Calculated results with some random noise added

Within approximate HSE06, Ta on Mo's site next to a vacancy of Mo in bulk 2H-MoS2 is found to have a pair binding energy (Ta_Mo(-1) + v_Mo(-1) → Ta_Mo–v_Mo(-2)) of -0.43 eV.
Within approximate r2SCAN, Mn migration by the interstitial mechanism in WS2 [P63/mmc] (bulk 2H, charge 0, unpaired electrons: 3) (remark: In r2SCAN, at the highest saddle, 1.0 electrons are in levels that lie above the host's conduction edge or under 0.15 eV below it, so they may be the host's, and the defect may not hold this charge there) is found to have a migration energy (within the (0 0 1) plane) of 0.48 eV.
Ti(i) carrying total charge +2 in HfSiO4 (zircon-type, unpaired electrons: 2) was studied in approximate HSE06, where its rate-limiting migration barrier (along [0 0 1]) equals 0.68 eV.
The nearest-neighbour pair of N on the O sublattice and one Ga atom in place of a host Si atom in α-quartz SiO2 was studied in approximate HSE06 (remark: the host may rearrange around Ga_Si–N_O(+3); Ga_Si–N_O(+3) may not be converged), where its depth of the +3/+1 level below the CBM equals 6.63 eV.
The Ga-on-Zn substitution next to a single In atom replacing Zn in wurtzite ZnO was studied in approximate HSE06, where its pair binding energy for a Fermi level at the conduction band's bottom equals -0.68 eV.
F on Te's site in zinc-blende CdTe was studied in approximate HSE06, where its ε(+1/-1) above the valence band maximum equals 1.53 eV.
Within approximate HSE06, a vacancy left by a missing Si atom and the P-on-Si substitution side by side in zinc-blende SiGe [F-43m] (an ordered alloy) (remark: P_Si–v_Si(-1) can rearrange into a lower defect; P_Si–v_Si can rearrange into a lower defect) is found to have a 0/-1 thermodynamic level below the CBM of 0.93 eV.
Interstitial Zr atoms in the +2 charge state in litharge-type SnO was studied in approximate r2SCAN (remark: In r2SCAN a form with the displaced host atom further from the guest, or the host further rearranged, lies up to 0.6 eV below the lowest compact form; The lowest form's or the saddle's largest moves, in the smaller cell and then in HSE06, add up to over 0.8 Å, so HSE06's value is less sure), where its migration enthalpy (within the (0 0 1) plane) equals 2.17 eV.
N in place of one Se atom next to a V_Se vacancy in 2H-WSe2 [P63/mmc] was studied in approximate HSE06, where its charge-neutral pair binding energy equals 0.99 eV.
Within approximate HSE06, Zr on Hf's site next to interstitial F in monoclinic HfO2 [P21/c] (remark: Zr_Hf–F_i(+1) can rearrange into a lower defect; Zr_Hf–F_i can rearrange into a lower defect; F_i(+1) can rearrange into a lower defect; F_i can rearrange into a lower defect) is found to have a stabilization energy of the pair in Zr_Hf(0) + F_i(+1) → Zr_Hf–F_i(+1) of -0.02 eV.
Within approximate HSE06, O in place of one C atom beside C on the Si site in 4H-SiC [P63mc] is found to have a binding energy (positive if they attract) (C_Si(0) + O_C(0) → C_Si–O_C(0)) of 2.3 eV.
The Ca-on-Zr substitution with C occupying one O site as its nearest neighbour in monoclinic ZrO2 was studied in approximate HSE06 (remark: the host may rearrange around C_O–Ca_Zr(+1)), where its binding energy of the complex formed via C_O(+3) + Ca_Zr(-2) → C_O–Ca_Zr(+1) equals 1.89 eV.